A fitted model's guesses for materials that may not exist (not first-principles results).

[ML-r2SCAN] SrMg₄Ir₂ (space group P4₂/mnm, no. 136): ρλ along the most favorable axis = 16.9 ×10⁻¹⁶ Ω m²
[ML-r2SCAN] Sr35Ca3Zr14Sb4P7 (space group R-3m): ρλ along the most favorable axis = 65.9 ×10⁻¹⁶ Ω m²
[ML-r2SCAN] Ti₁₂Zn₂Ga₅Co₂Pd (space group P4/mmm, no. 123): ρλ along the most favorable axis = 22.4 ×10⁻¹⁶ Ω m²
[ML-r2SCAN] MgIr₃In₂ (space group P4/mmm, no. 123): ρλ along the most favorable axis = 15.6 ×10⁻¹⁶ Ω m²
[ML-r2SCAN] EuPt₁₂B₆ (space group R3̄m, no. 166): ρλ along the most favorable axis = 17.8 ×10⁻¹⁶ Ω m²
[ML-r2SCAN] Y3Zn2In4 (space group C2/m): ρλ along the most favorable axis = 14.6 ×10⁻¹⁶ Ω m²
[ML-r2SCAN] VCo₄Al₅ (space group P4/mmm, no. 123): ρλ along the most favorable axis = 20.6 ×10⁻¹⁶ Ω m²
[ML-r2SCAN] Ca5GeSi2 (space group Amm2): ρλ along the most favorable axis = 35.0 ×10⁻¹⁶ Ω m²
[ML-r2SCAN] Y₄MgCu₅ (space group P4/mmm, no. 123): ρλ along the most favorable axis = 11.7 ×10⁻¹⁶ Ω m²
[ML-r2SCAN] Ti₃In₄Ge (space group I4/mcm, no. 140): ρλ along the most favorable axis = 22.8 ×10⁻¹⁶ Ω m²
[ML-r2SCAN] CaMn2Sb (space group Pmmm): ρλ along the most favorable axis = 21.7 ×10⁻¹⁶ Ω m²
[ML-r2SCAN] Y₄RuZn₃ (space group P4/mmm, no. 123): ρλ along the most favorable axis = 12.8 ×10⁻¹⁶ Ω m²
[ML-r2SCAN] MgMnRh₄Al₂ (space group P4/mmm, no. 123): ρλ along the most favorable axis = 15.2 ×10⁻¹⁶ Ω m²
[ML-r2SCAN] Y₂ScAu₂ (space group P4/mbm, no. 127): ρλ along the most favorable axis = 15.5 ×10⁻¹⁶ Ω m²
[ML-r2SCAN] HoFe₄Ga₈ (space group I4/mmm, no. 139): ρλ along the most favorable axis = 15.1 ×10⁻¹⁶ Ω m²
[ML-r2SCAN] Ta3Sn6IrPt2 (space group Cmcm): ρλ along the most favorable axis = 20.6 ×10⁻¹⁶ Ω m²
[ML-r2SCAN] MnAu₃Al₂ (space group P4/mmm, no. 123): ρλ along the most favorable axis = 10.4 ×10⁻¹⁶ Ω m²
[ML-r2SCAN] ZrCuAl₆ (space group P4/mmm, no. 123): ρλ along the most favorable axis = 15.0 ×10⁻¹⁶ Ω m²
[ML-r2SCAN] Rh4Co3Ir (space group Pmm2): ρλ along the most favorable axis = 6.65 ×10⁻¹⁶ Ω m²
[ML-r2SCAN] Zr₄Ti₄MnNb₄Fe (space group Pmmm, no. 47): ρλ along the most favorable axis = 10.2 ×10⁻¹⁶ Ω m²
[ML-r2SCAN] CaZr₆Ga₁₆Cu₅Ni₃ (space group Cmmm, no. 65): ρλ along the most favorable axis = 17.5 ×10⁻¹⁶ Ω m²
[ML-r2SCAN] Pd₁₃Ga₂ (space group P1̄, no. 2): ρλ along the most favorable axis = 10.7 ×10⁻¹⁶ Ω m²
[ML-r2SCAN] Sc₃Cu₄Si₄ (space group Immm, no. 71): ρλ along the most favorable axis = 20.4 ×10⁻¹⁶ Ω m²
[ML-r2SCAN] Pd₆Cu₅Rh (space group Immm, no. 71): ρλ along the most favorable axis = 11.6 ×10⁻¹⁶ Ω m²